Approximate values from a learned model.

ML-r2SCAN+SOC predicts that yttrium(III) telluride (Y2Te3) (P-1) has a valence spin splitting coefficient α of 0.0000 eV Å.

ML-r2SCAN+rVV10 predicts that C5H11Cl3GaN (Cm) has a minimum lattice thermal conductivity of 0.697 W/(m K).

ML-r2SCAN+rVV10 with HSE06 band edges predicts that the ZnPdF6 (01-12) [R-3]/Y2Ti2O7 (100) [Fd-3m] heterojunction has a conduction offset (film less substrate) of -2.53 eV.

ML-r2SCAN shifted to the HSE06 gap gives BaIr2F11 (R32) an efficiency of an ideal solar cell 0.5 μm thick by direct absorption of 22.6 %.

ML-r2SCAN predicts that La2GdSbO7 (Imma) has an electron mass (along c) of 0.56 m_e.

ML-r2SCAN+rVV10 predicts that La3Ti2PSe6 (P63mc) has a resistivity times mean free path along worst axis of 223 ×10⁻¹⁶ Ω m².

ML-r2SCAN gives Ca3Au2Ta4 (C2/m) a permittivity at 633 nm (ε1) of -1.8.

ML-r2SCAN gives Na2Cr2O7·2H2O (P21) (for T = 300 K) a tunnelling percent of conductivity of 40.3.

ML-r2SCAN predicts that Lu2(GeN2)3 (R-3c) has an ionic permittivity of 11.3.

ML-r2SCAN gives Sr7PtS2 (P3m1) a reflectance (550 nm) of 38.2 %.

ML-r2SCAN+rVV10 predicts that K6Nb6In6Si18Ir23 (P-3m1) has a net magnetic moment of 0.000 μB/atom.

ML-r2SCAN predicts that Li4Zn8AgPdAu6 (P-4m2) has a wavelength (dip in reflectance) of 444 nm.